Properties predicted by machine learning

ML-r2SCAN+rVV10 run on MgHgSb4 in F222, neutral Sb vacancy, Sb-rich finished: E_form = 1.17 eV
ML-DFT (r2SCAN) run on RhIrAsO6 in P-31c, neutral O vacancy, O-rich finished: E_form = 3.15 eV
ML-DFT (r2SCAN) run on Sc₂MgAg in P4/mmm, tetragonal, neutral V_{Sc}, Sc-rich growth conditions finished: E_form = 1.70 eV
ML-DFT (r2SCAN) run on C₂NiIrAl₄ in R-3m, rhombohedral, neutral V_{C}, C-rich growth conditions finished: E_form = -0.03 eV